Rough figures, taken from calculations and perturbed at random.

The approximate r2SCAN meta-GGA result for the binding energy Eb (positive means attraction) for (V_O–V_O)^•• from V_O^× + V_O^•• of the V_O–V_O pair in sinoite (Si2N2O) is -0.09 eV.
Method: approximate r2SCAN meta-GGA; property: binding energy Eb (positive means attraction) for (S_C–C_i)^•• from S_C^•• + C_i^×; structure: S on C's site next to interstitial C in C (Fd-3m); value: about 1.23 eV.
[approximate HSE06 hybrid DFT] The binding energy Eb (positive means attraction) for EF at the VBM for the Cl_C–C_Si pair in 4H-SiC (remark: C_Si–Cl_C can rearrange into a lower defect) is 1.36 eV.
When N on O's site next to Zr on Al's site in alpha-Al2O3 (R-3c) is treated with approximate PBE0, the binding energy Eb (positive means attraction) for (N_O–Zr_Al)′′ from N_O′ + Zr_Al′ is -0.89 eV.
Approximate HSE06 hybrid DFT predicts the binding energy Eb (positive means attraction) for EF at the CBM for the V_O–Hf_Al pair in α-Al2O3 (R-3c) (remark: some electrons of Hf_Al(-2) may be the host's own) to be about 3.03 eV.
For N on B's site next to O on N's site in h-BN (P63/mmc), we find the approximate r2SCAN meta-GGA binding energy Eb (positive means attraction) for (N_B–O_N)^• from N_B^× + O_N^• to be 0.85 eV.
The entry for the V_O–Al_Ti pair in rutile TiO2 (P4_2/mnm) (remark: sensitive to the host's soft mode) records the approximate HSE06 hybrid DFT binding energy Eb (positive means attraction) for Fermi level at the host's own trapped electron's level as about -0.2 eV.
Result for the La_Hf–In_Hf pair in baddeleyite-type HfO2 (remark: the host may rearrange around In_Hf–La_Hf(0)), approximate PBE0 level, binding energy Eb (positive means attraction) for (In_Hf–La_Hf)^× from In_Hf^× + La_Hf^×: about 1.29 eV.
For the Zn_Ga–Al_Ga pair in GaN, approximate r2SCAN meta-GGA gives the binding energy Eb (positive means attraction) for (Al_Ga–Zn_Ga)^× from Al_Ga^× + Zn_Ga^× as about -0.09 eV.
Our approximate r2SCAN meta-GGA estimate of the binding energy Eb (positive means attraction) for (F_O–V_O)^•• from F_O^• + V_O^• for the V_O–F_O pair in cubic Y2O3 is -0.07 eV.
The approximate HSE06 hybrid DFT result for the binding energy Eb (positive means attraction) for (C_O–N_O)^× from C_O^× + N_O^× of the N_O–C_O pair in low quartz (SiO2) is about 2.7 eV.
[approximate HSE06 hybrid DFT] The binding energy Eb (positive means attraction) for (B_Si–P_Si)′′ from B_Si′ + P_Si′ for the P_Si–B_Si pair in sinoite (Si2N2O) is -0.14 eV.
This section concerns the Si_Ge–Si_Ge pair in rutile GeO2, whose binding energy Eb (positive means attraction) for (Si_Ge–Si_Ge)^× from Si_Ge^× + Si_Ge^× in approximate PBE0 is about -0.01 eV.
Note on the V_Y–F_O pair in bixbyite Y2O3 (remark: the host may rearrange around F_O–v_Y(+2); the host may rearrange around v_Y(+2); a lower state of v_Y(+2) may be missing): binding energy Eb (positive means attraction) for Fermi level at the host's own trapped hole's level with approximate HSE06 hybrid DFT is 0.12 eV.
At the approximate HSE06 hybrid DFT level, the binding energy Eb (positive means attraction) for EF at midgap for Ca on Ga's site next to F on N's site in wurtzite GaN (P63mc) is about 2.08 eV.
Here the binding energy Eb (positive means attraction) for (Be_Si–Cl_C)^• from Be_Si′′ + Cl_C^••• for the Cl_C–Be_Si pair in 4H-SiC is given by approximate HSE06 hybrid DFT as about 4.06 eV.
[approximate HSE06 hybrid DFT] The binding energy Eb (positive means attraction) for (Hf_In–Zn_In)^• from Hf_In^• + Zn_In^× for the Zn_In–Hf_In pair in cubic In2O3 is about 0.41 eV.
